According to ML-r2SCAN+rVV10 with HSE06 band edges, a copper atom occupying a francium lattice site in monoclinic BiPt2NaFr3Sb3 [Pm] (remark: further charges may be stable) has a (0/-1) acceptor level above the valence band of 0.85 eV. According to ML-r2SCAN with HSE06 band edges, the fluorine self-interstitial in monoclinic NbCaF7 [P21/m] (remark: further charges may be stable) has a (0/-1) acceptor level above the valence band of 2.50 eV. At the ML-HSE level, F on Se's site in Ge4Se9 [Pca21] (remark: further charges may be stable) shows a (0/-1) acceptor level above the valence band of 1.19 eV. At the ML-HSE level, an yttrium atom occupying a niobium lattice site in corundum-type Nb2Mg4O9 (remark: further charges may be stable) shows a (0/-1) acceptor level above the valence band of 0.87 eV.